Surrogate-model predictions for known or invented materials (not first-principles results).

When HgLi$_2$Se$_4$Si [I-4, No. 82] is calculated with ML-r2SCANh (remark: without LO-TO splitting), the highest-frequency Γ mode without LO–TO splitting is 449 1/cm.
When Ru(0001) in contact with Ta$_2$Si(112) is calculated with ML-r2SCAN+rVV10 (remark: this method failed a lab check), the work of separation (WoS) is 5.06 J m-2.